At the ML-r²SCAN level, tetragonal Mg3AgPd4 in P4/mmm, No. 123 shows a bulk modulus of 113 GPa.
According to ML-r²SCAN, triclinic SrCaLa4F16 in P1, No. 1 has a bulk modulus of 90 GPa.
At the ML-r2SCAN+rVV10 level, orthorhombic LaThO2N in Pbcn, No. 60 shows a bulk modulus of 131 GPa.
At the ML-r2SCAN+rVV10 level, rhombohedral K2Pd2Sn in R-3m, No. 166 shows a bulk modulus of 17.0 GPa.
According to ML-r²SCAN, orthorhombic Ba2CuMg in Amm2, No. 38 has a bulk modulus of 16.4 GPa.
At the ML-r²SCAN level, tetragonal Y2MgAu4Ga3 in P-4m2, No. 115 shows a bulk modulus of 102 GPa.
According to ML-r2SCAN+rVV10, hexagonal Tl4Pb4Sn in P6/mmm, No. 191 has a bulk modulus of 39.1 GPa.
At the ML-r²SCAN level, triclinic MgBa4Ga2 in P-1, No. 2 shows a bulk modulus of 16.5 GPa.